Neural-network predictions (not first-principles results)

compound	space group	functional	estimated band gap [eV]
tetragonal ZnGa2Se4 (zinc gallium selenide)	I-4	ML-GW (G₀W₀@r2SCAN)	2.89
trigonal Sc2Ru4Al3	P-3m1	ML-HSE	0.00
CaNbF6	R-3m	ML-HSE	2.36
RuHfSe4	P2/m	ML-HSE	0.21